Compound & Symmetry & Case & Theory & Remark & Result \\
\hline
Pt$_7$Cu on top of CdSe(000$\bar{1}$) & - & - & ML-r2SCAN meta-GGA & - & interface energy 0.80 J/m² \\
P21/m Pt6Si5(001) on P6/mmm BaAg5(0001) & - & - & ML-r2SCAN+rVV10 & this method failed a lab check & interface separation energy 2.45 J/m² \\
AuRh$_2$Cu$_2$Ga$_2$Sc & P$\bar{1}$, No. 2 & - & ML-r2SCAN meta-GGA & - & predicted bandgap energy 0.00 eV \\
ordered KNa$_2$AsI$_{0.75}$Br$_{5.25}$ & P$\bar{1}$, No. 2 & - & ML-r2SCAN+rVV10 & - & m$_h$ 5.2 m0 \\
Hg$_{0.5}$Zn$_{0.5}$S$_{0.4375}$Te$_{0.5625}$/CdSe$_{0.8125}$S$_{0.1875}$ heterostructure (substrate: AlAs$_{0.25}$Sb$_{0.75}$(110)) & - & - & ML-HSE06 with spin–orbit coupling & this method failed a lab check & E$_c$(second layer) - E$_c$(first layer) 0.06 eV \\
K6Si2O7 & P21/c & Nb on Si's site & ML-r2SCAN with HSE06 band edges & further charges may be stable & ε(0/-) − E$_v$ 5.09 eV \\
AcSrGe$_3$ & I$\bar{4}$2d, No. 122 & - & ML-r2SCAN meta-GGA & - & predicted bandgap energy 0.00 eV \\
Rh on top of O-terminated diamond(110) & - & - & ML-r2SCAN meta-GGA & - & interface energy 2.70 J/m² \\